Machine-learning estimates, not calculations

V₂C (010)/Ca₂Si (100) stack
functional: ML-estimated r²SCAN+rVV10
remark: this method failed a lab check: work of separation
work of separation W_sep: 1.91 J/m2

TaRu (101)/Pd₁₆S₇ (110) stack
functional: ML-estimated r²SCAN+rVV10
work of separation W_sep: 3.96 J/m2

Pmn21 Ag3AsS4(110) on I4/mcm BaTe2(112)
functional: ML-estimated r²SCAN+rVV10
work of separation W_sep: 0.58 J/m2

rhombohedral GeTe (112̄0)/cubic SrZrO₃ (100) stack
functional: ML-estimated r²SCAN+rVV10
work of separation W_sep: 0.65 J/m2

LaZn (110)/NdCd (111) stack
functional: ML-estimated r²SCAN+rVV10
work of separation W_sep: 1.81 J/m2

cubic TaN (100)/Sr₂Si (100) stack
functional: ML-estimated r²SCAN+rVV10
remark: this method failed a lab check: work of separation
work of separation W_sep: 0.76 J/m2

P6/mmm YB2(10-10) on Pnma SnSe(100)
functional: ML-estimated r²SCAN+rVV10
remark: this method failed a lab check: work of separation
work of separation W_sep: 1.86 J/m2

Pm-3m TmAu(111) on Pm-3m TaIr3(111)
functional: ML-estimated r²SCAN+rVV10
work of separation W_sep: 3.59 J/m2